Output of a DFT surrogate for possibly hypothetical materials (not calculations)

ML-r2SCAN predicts that a-SiO2/a-HfO2 (oxide layer: 75% Rb + 25% P) (remark: a learned potential made the glass; this method failed a lab check; the HfO2 is largely crystalline) has a gate threshold voltage shift of -1.677 V.
ML-HSE06 gives GdSF in P4/nmm an ion-clamped dielectric constant of 5.22.